{"formula": "Na2Mg2O3", "sg": "P21/c", "case": "Br on O's site", "xc": "ML-r2SCAN with HSE06 band edges", "remark": "further charges may be stable", "transition level above valence band (0/-1) [eV]": 4.6}
{"formula": "Zn₃Sc₂Se₆", "sg": "#146", "case": "scandium-site vacancy", "xc": "ML-r2SCAN+rVV10 with HSE06 band edges", "remark": "further charges may be stable", "transition level above valence band (0/-1) [eV]": 0.5}
{"formula": "Ag₂NpSe₃", "sg": "#12", "case": "selenium-site vacancy", "xc": "ML-r2SCAN with HSE06 band edges", "remark": "further charges may be stable", "transition level above valence band (0/-1) [eV]": 1.1}
{"formula": "C₁₀H₁₇NO₆", "sg": "#4", "case": "carbon-site vacancy", "xc": "ML-DFT-HSE06", "remark": "further charges may be stable", "transition level above valence band (0/-1) [eV]": 4.3}
{"formula": "In₂O₃", "sg": "#167", "case": "beryllium incorporated on the indium sublattice", "xc": "ML-DD-RSH-CAM", "remark": "further charges may be stable", "transition level above valence band (0/-1) [eV]": 2.1}
{"formula": "Pt2SnS6", "sg": "C2/m", "case": "N on S's site", "xc": "ML-DFT-HSE06", "remark": "further charges may be stable", "transition level above valence band (0/-1) [eV]": 1.1}
{"formula": "Zn2GeSiSb4", "sg": "I-4", "case": "P on Sb's site", "xc": "ML-DFT-HSE06", "remark": "further charges may be stable", "transition level above valence band (0/-1) [eV]": 0.8}
{"formula": "Al₄SiO₈", "sg": "#12", "case": "palladium incorporated on the aluminum sublattice", "xc": "ML-r2SCAN with HSE06 band edges", "remark": "further charges may be stable", "transition level above valence band (0/-1) [eV]": 3.7}